crystal & space group & system & method & remark & result \\
\hline
RbTbSe$_2$(10$\bar{1}$1) deposited on cubic HfO$_2$(111) & - & - & ML-r2SCAN+rVV10 with HSE06 band edges & 4f levels left out & valence offset (film less substrate) 2.54 eV \\
Zr$_2$Rh deposited on N-terminated diamond(110) & - & - & ML-r2SCAN with HSE06 band edges & this method failed a lab check & electron barrier 2.82 eV \\
K2CuVSe2S2 & C2 & - & ML-DFT (r2SCAN) & - & hole mass 1.62 m_e \\
Mg$_3$Ta$_2$O$_8$ & C2/c, monoclinic & O$_\text{Ta}$ center, at the allowed chemical potentials that minimize its formation energy & ML-r2SCAN with HSE06 band edges & further charges may be stable & formation energy with Fermi level in mid gap 5.72 eV \\
barium zirconium oxide (BaZrO$_3$) & R$\bar{3}$c, rhombohedral & F$_\text{O}$ center, at the allowed chemical potentials that minimize its formation energy & ML-r2SCAN with HSE06 band edges & further charges may be stable & formation energy with Fermi level in mid gap -1.33 eV \\
Sr7CaMn3Ga2O18 & P-1 & - & ML-DFT (r2SCAN) & - & shear modulus 79 GPa \\
CdInPTe & R3m, rhombohedral & neutral V$_\text{Te}$ center, under tellurium-rich conditions & ML-r2SCAN+rVV10 & - & formation energy 1.99 eV \\
WGe$_2$ deposited on AlGaSb$_2$(110) & - & - & ML-DFT (r2SCAN) & - & interface energy 1.15 J/m² \\